A fitted model's guesses for known or invented materials (not first-principles results):

ML-HSE06 hybrid DFT gives YInSe3 (space group R3m) a predicted electronic band gap of 1.49 eV.
ML-HSE06 with spin–orbit coupling gives GaAs0.8125Sb0.1875/In0.5Al0.125Ga0.375P on GaAs(001) (remark: this method failed a lab check) a barrier height for holes going from GaAs0.8125Sb0.1875 to In0.5Al0.125Ga0.375P of 0.84 eV.
ML-r2SCAN+rVV10 predicts that 2L-SbS2 (remark: this method failed a lab check) has an interfacial work of separation of 0.318 J/m^2.
ML-r2SCAN+rVV10 with HSE06 band edges gives a HfSe3 (001)/Te2SO7 (010) junction a barrier height for holes going from HfSe3 to Te2SO7 of 3.65 eV.
ML-r2SCAN+rVV10 gives non-crystalline Si25Al12.3O50.7N11.9 (remark: a learned potential made the glass) a formation energy of -2.60 eV atom⁻¹.
ML-r2SCAN with HSE06 band edges gives Mn on Ca's site in CaMnO3 (space group Cmcm) (remark: further charges may be stable) an ε(0/+1) − E_v of 1.76 eV.
ML-r2SCAN meta-GGA gives LaAlO3 (space group C2/c) (temperature: 300) a directionally averaged lattice thermal conductivity κ_l at 300 K for a monoisotopic composition (Peierls–Boltzmann equation, r2SCAN) of 3.7 W/m·K.
ML-r2SCAN with HSE06 band edges predicts that YZn12 on top of InAs (001) (remark: this method failed a lab check) has an electron injection barrier of -0.49 eV.
ML-r2SCAN+rVV10 gives an ErAs (100)/SrN6 (011) junction (remark: this method failed a lab check) a separation work of 0.57 J/m^2.
ML-r2SCAN meta-GGA predicts that the TiAl4CSe6(110) surface (space group F-43m) has a valence band maximum below the vacuum level of 5.94 eV.
ML-HSE06 with spin–orbit coupling predicts that the ZnS1−xSex (x = 0.875)–ZnS1−xTex (x = 0.5625) heterointerface, strained to InP (001) (remark: this method failed a lab check) has a barrier height for electrons going from ZnS0.125Se0.875 to ZnS0.4375Te0.5625 of 0.37 eV.
ML-r2SCAN with HSE06 band edges predicts that an interstitial sodium atom in PtYSb (space group F-43m) (growth conditions giving the lowest defect formation energy) (remark: further charges may be stable) has an E_form (E_F at midgap) of 2.22 eV.
ML-r2SCAN+rVV10 gives ZrCaSb2 (space group Pnma) a bare plasma frequency ω_pl of 1.96 eV.
ML-r2SCAN+rVV10 predicts that K2Mg2As4Pb3 (space group Im-3m) has an electron effective mass m* of 0.242 m_0.
ML-r2SCAN meta-GGA gives a dilute solid solution of silver in Al an enthalpy of solution from the pure element of 0.21 eV.
ML-r2SCAN meta-GGA gives Pt2Ag (space group Pnma) a bare plasma frequency ω_pl of 4.57 eV.
ML-r2SCAN+rVV10 predicts that one antimony and one sulfur atom with their lattice sites swapped in Sb2S3 (space group P-1) (charge: 0) has an antisite pair formation energy (nearby sites) of 1.92 eV.
ML-r2SCAN meta-GGA gives AgLaPb2F8 (space group I4/mmm) (remark: without LO-TO splitting) an ω_max(Γ) of 380 cm⁻¹.
ML-r2SCAN with HSE06 band edges predicts that fluorine substituting for oxygen in SnO2 (space group P42/mnm) (growth conditions giving the lowest defect formation energy) (remark: further charges may be stable) has an E_form (E_F at midgap) of -1.10 eV.
ML-r2SCAN meta-GGA gives the Ru3NiP4(010) surface (space group Pm) a vacuum work function of 4.98 eV.
ML-HSE06 hybrid DFT gives potassium on the calcium site in UCa2K2Se6 (space group C2/m) (remark: further charges may be stable) an ε(0/+1) − E_v of 0.30 eV.
ML-r2SCAN meta-GGA gives Au9Bi6In10Zn6Mg4 (space group Pmmm) a bulk modulus B_0 of 66 GPa.
ML-r2SCAN+rVV10 predicts that the PtTe–single-layer BiOBr interface has a work of separation without relaxation of 0.24 J/m^2.
ML-r2SCAN+rVV10 gives non-crystalline Zn-W-Ga-Sn-O (cation ratio Zn:W:Ga:Sn = 34:27:26:13) (remark: a learned potential made the glass) a modulus of elasticity of 71 GPa.